Surrogate-model predictions

TaC (space group Fm-3m), vacancy-assisted Sn on Ta sites (with V_Ta), rock-salt
functional: estimated r2SCAN
long-range migration barrier: 4.84 eV

3C-SiC, S substituting for C next to a K interstitial
functional: surrogate HSE06
equilibrium binding energy at mid-gap: -1.01 eV

wurtzite AlN, Li occupying one Al site and Cd occupying one Al site side by side
functional: ML-estimated HSE06
remark: shallow levels aren't counted
thermodynamic -2/-3 level above the valence band: 2.66 eV

zinc-blende InP (space group F-43m), sodium substituting for indium next to a P_In substitution
functional: ML-estimated HSE06
binding energy associated with Na_In(-1) + P_In(+2) → Na_In–P_In(+1): 1.08 eV

HfZrO4 (space group Pc), nearest-neighbor pair of an O atom at an interstitial site and substitutional Si on the Hf sublattice, an ordered alloy
functional: estimated HSE06
charge-conserving binding energy for Si_Hf(-1) + O_i(-2) → Si_Hf–O_i(-3): 0.31 eV

bulk 2H-WS2, Ta on W's site next to interstitial S
functional: ML-HSE06
binding energy for E_F pinned at mid-gap: 0.31 eV

ZnO (space group P63mc), Mn interstitial with charge +3, wurtzite
functional: estimated r2SCAN
migration barrier: 0.87 eV

monoclinic ZrO2, complex of substitutional Ga on the Zr site and interstitial Fe at nearest-neighbour separation
functional: ML-estimated HSE06
remark: shallow levels aren't counted
-1/-2 level relative to the VBM: 5.06 eV

wurtzite GaN, first-neighbour pair formed by a single S atom replacing N and a vacancy left by a missing N atom
functional: ML-estimated HSE06
complex binding energy for total charge +2: -0.25 eV

Ga2O3, +2 state of Ta_i, β-phase
functional: ML-estimated r2SCAN
migration enthalpy: 1.36 eV

bixbyite In2O3 (space group Ia-3), complex of a single P atom replacing In and one Sr atom in place of a host In atom at nearest-neighbour separation
functional: surrogate HSE06
remark: shallow levels aren't counted
(+2/+1) level measured from the valence band maximum: 0.3 eV

SnO2, diffusing Re interstitials, q = +2, rutile
functional: ML-r2SCAN
activation energy for migration: 1.35 eV

monoclinic HfO2, nearest-neighbor pair of Mg in place of one Hf atom and Fe at a Hf site
functional: estimated HSE06
binding energy (positive if they attract) (Fe_Hf(+1) + Mg_Hf(0) → Fe_Hf–Mg_Hf(+1)): 0.54 eV

alpha-Al2O3 (space group R-3c), nearest-neighbor pair of a Li_i interstitial and a Ga_O substitution
functional: estimated HSE06
binding energy associated with Ga_O(0) + Li_i(+1) → Ga_O–Li_i(+1): 0.49 eV

zinc-blende GaAs (space group F-43m), Sc on Ga's site next to Si on Ga's site
functional: ML-HSE06
energy gain upon Sc_Ga(0) + Si_Ga(+1) → Sc_Ga–Si_Ga(+1): 0.03 eV

wurtzite BeO (space group P63mc), F on O's site next to Sc on Be's site
functional: estimated HSE06
binding energy (positive if they attract) (Fermi level at the valence band's top): -0.69 eV